These calculated values have been blurred a little, so none is exact

Zn substituting for Ga beside In in place of one Ga atom in wurtzite GaN [P63mc] was studied in approximate HSE06, where its binding energy (positive if they attract) (In_Ga(0) + Zn_Ga(0) → In_Ga–Zn_Ga(0)) equals 0.12 eV.
Within approximate HSE06, a Si_Zn substitution beside gallium substituting for zinc in wurtzite ZnO [P63mc] is found to have a binding energy (positive if they attract) (between neutral defects) of -1.66 eV.
Within approximate HSE06, a nearest-neighbor pair of an O vacancy and substitutional C on the Si sublattice in alpha-quartz SiO2 (remark: C_Si–v_O(0) may not be converged; C_Si–v_O(0) has rearranged away from the named sites) is found to have an association energy for C_Si(0) + v_O(0) → C_Si–v_O(0) of 0.29 eV.
Li in place of one Zn atom paired with Si at a Ga site in InGaZnO4 [P2/m] (an ordered alloy) was studied in approximate HSE06, where its pair binding energy (Li_Zn(-1) + Si_Ga(+1) → Li_Zn–Si_Ga(0)) equals 0.42 eV.
The Ga_Si-N_Si complex in silicon was studied in approximate HSE06, where its neutral-state association energy equals 1.87 eV.
Within approximate HSE06, the nearest-neighbour configuration of a vacancy left by a missing N atom and the O-on-N substitution in h-BN [P63/mmc] (remark: O_N–v_N(+1) has rearranged away from the named sites; O_N–v_N can rearrange into a lower defect) is found to have a binding energy with pair and constituents neutral of -1 eV.
Ti on the In sublattice next to Zn at a site normally held by In in bixbyite In2O3 was studied in approximate HSE06, where its binding energy with the Fermi level at mid-gap equals 0.46 eV.
Within approximate HSE06, the Zr-on-Al substitution paired with C at a site normally held by O at nearest-neighbour distance in α-Al2O3 (remark: C_O–Zr_Al(+4) may not be converged; the host may rearrange around C_O–Zr_Al(+4)) is found to have a binding energy (positive if they attract) (C_O(+3) + Zr_Al(+1) → C_O–Zr_Al(+4)) of -1.12 eV.